Values estimated by a neural network for materials that may not exist.

Formula & Space group & System & Theory & Remark & Result \\
\hline
MoCrO$_{4}$ & Cmm2, no. 35 & - & ML-r²SCAN, with HSE06's ε∞ & - & ε(0) 22 \\
melt-quenched amorphous Y$_{16.9}$Si$_{15.7}$Ti$_{6.7}$O$_{41.9}$N$_{18.8}$ & - & - & an ML model of a learned potential & - & density 4.1 g/cm3 \\
AgCd2AlSe4 & I-42m & (102) surface & ML-r2SCAN & - & surface energy 0.4 J m-2 \\
melt-quenched amorphous Si$_{20.3}$Y$_{9.2}$Zr$_{8.8}$O$_{41.4}$N$_{20.4}$ & - & - & ML-r²SCAN with HSE06's shift & a learned potential made the glass; this method failed a lab check & predicted Tauc bandgap E$_{g}$ 4.0 eV \\